Surrogate-model predictions for real and hypothetical materials:

Ba2RhZn in Amm2 was studied in ML-r²SCAN, where its plasma frequency equals 2.98 eV. orthorhombic Ti$_3$VRh$_2$ in Cmmm, no. 65 was studied in ML-r²SCAN, where its plasma frequency equals 2.91 eV. orthorhombic PtNb$_2$Ge$_6$ in C222, no. 21 was studied in ML-r²SCAN, where its plasma frequency equals 2.89 eV. Within ML-r2SCAN+rVV10, hexagonal RbNaHg$_4$ in P6/mmm, no. 191 is found to have a plasma frequency of 4.43 eV. tetragonal GaAl$_3$ in I4/mmm, no. 139 was studied in ML-r2SCAN, from the Fermi surface, where its mean plasma frequency equals 9.91 eV. Ti3Co2P12Ir in Cm was studied in ML-r²SCAN, where its plasma frequency equals 1.85 eV. Within ML-r²SCAN, monoclinic LaZn$_3$Al$_2$ in C2/m, no. 12 is found to have a plasma frequency of 3.75 eV. trigonal Tm$_4$Mg$_{10}$ZnAu$_2$ in P$\bar{3}$m1, no. 164 was studied in ML-r²SCAN, where its plasma frequency equals 3.54 eV. Au2In2Ga in Immm was studied in ML-r²SCAN, where its plasma frequency equals 7.39 eV. Within ML-r²SCAN, hexagonal LiLa$_3$MgIn$_3$N$_2$ in P$\bar{6}$, no. 174 is found to have a plasma frequency of 2.64 eV. orthorhombic LaPuAg$_8$Te$_8$ in Pmm2, no. 25 was studied in ML-r2SCAN, from the Fermi surface, where its mean plasma frequency equals 1.39 eV. Hf2ZrC3 in P-3m1 was studied in ML-r²SCAN, where its plasma frequency equals 3.54 eV.